Predictions of a model fitted to DFT for possibly hypothetical materials (not calculations):

* LaAlHf₃O₉ [R3̄, no. 148], (0001)-oriented surface: ML-r2SCAN ionization potential 6.0 eV
* chalcopyrite-type BeSiP₂, (110)-oriented surface: ML-r²SCAN+rVV10 ionization potential 5.8 eV
* EuSb2Te4 [R-3m], (01-12) surface: ML-r²SCAN+rVV10 ionization potential 4.0 eV
* CoCrO₃(SeO₃) [P2₁, no. 4], (001)-oriented surface: ML-r²SCAN+U+rVV10 ionization potential 7.5 eV
* Sn3Bi2Te2S4 [R-3m], (10-17) surface: ML-r²SCAN+rVV10 ionization potential 4.8 eV
* RbI₂ [I4/mmm, no. 139], (001)-oriented surface: ML-r²SCAN+rVV10 ionization potential 6.2 eV
* Al₃VS₆ [P2₁/m, no. 11], (011)-oriented surface: ML-r²SCAN+U ionization potential 6.0 eV
* CuGdAlGe₂(SbGe₄) [Cc, no. 9], (112̄)-oriented surface: ML-r2SCAN ionization potential 4.6 eV
* Li₂VO₃(OH) [P2₁, no. 4], (101̄)-oriented surface: ML-r²SCAN+rVV10 ionization potential 7.2 eV
* CdO [P2/m, no. 10], (001)-oriented surface: ML-r2SCAN ionization potential 5.2 eV
* GdTlFe₂O₆ [Pm, no. 6], (031)-oriented surface: ML-r2SCAN ionization potential 5.7 eV
* apatite-type Ba₅(PO₄)₃Br, (101̄2)-oriented surface: ML-r2SCAN ionization potential 4.9 eV
* Mg₆Cd₂SeS₇ [P3m1, no. 156], (112̄0)-oriented surface: ML-r2SCAN ionization potential 6.1 eV
* MgSc₁₆Ge₇Te₃₂ [P4̄3m, no. 215], (110)-oriented surface: ML-r2SCAN ionization potential 4.9 eV
* CaBiO₂Br [P2₁/m, no. 11], (001)-oriented surface: ML-r2SCAN ionization potential 6.6 eV
* Cs₂AgVSe₄ [Fddd, no. 70], (001)-oriented surface: ML-r2SCAN ionization potential 4.3 eV
* K₃CuF₆ [Ia3̄, no. 206], (111)-oriented surface: ML-r2SCAN ionization potential 6.5 eV
* YMg3BeB27 [Cm], (101) surface: ML-r2SCAN ionization potential 4.3 eV
* K₂NiO₂ [I4/mmm, no. 139], (110)-oriented surface: ML-r²SCAN+U ionization potential 4.7 eV
* Bi₃AsO₆ [P2₁/m, no. 11], (102̄)-oriented surface: ML-r²SCAN+D4 ionization potential 5.2 eV
* SrCr₅O₈ [P2₁/c, no. 14], (011)-oriented surface: ML-r2SCAN ionization potential 3.3 eV
* Li₅SbO₅ [C2/m, no. 12], (601̄)-oriented surface: ML-r2SCAN ionization potential 5.5 eV
* Rb₂WO₃(SeO₃) [Pnma, no. 62], (001)-oriented surface: ML-r2SCAN ionization potential 5.8 eV
* Mg₃N₆Mo₂ [R3̄, no. 148], (112̄6)-oriented surface: ML-r²SCAN+rVV10 ionization potential 5.0 eV